CoCrUO6 [P-31c] / ML-r²SCAN+U (remark: without LO-TO splitting) / highest Γ-point phonon frequency 738 cm^-1